These calculated values have been blurred a little, so none is exact

wurtzite GaN, nearest-neighbor pair of Li at a Ga site and As in place of one N atom / approximate HSE06 (remark: As_N–Li_Ga(+2) can rearrange into a lower defect; As_N–Li_Ga(+2) has rearranged away from the named sites; As_N–Li_Ga can rearrange into a lower defect) / +2/+1 charge-state transition energy above the VBM 0.61 eV
monoclinic HfO2, nearest-neighbor pair of the Hf vacancy and a Zr_Hf substitution / approximate HSE06 (remark: the host may rearrange around Zr_Hf–v_Hf(0); the host may rearrange around Zr_Hf–v_Hf(-1)) / transition level above valence band (0/-1) 2.49 eV
α-Al2O3, missing O atom beside the Al vacancy / approximate HSE06 (remark: the host may rearrange around v_Al–v_O(-3)) / -2/-3 ionization level above the VBM 5.5 eV